Neural-network predictions for known or invented materials (not calculations)

When LiScO2 in P21/c is calculated with ML-r2SCAN meta-GGA, the predicted E_gap is 4.68 eV.
When Y at infinite dilution in Au is calculated with ML-r2SCAN meta-GGA, the solution energy E_sol (elemental solute reference) is -2.72 eV.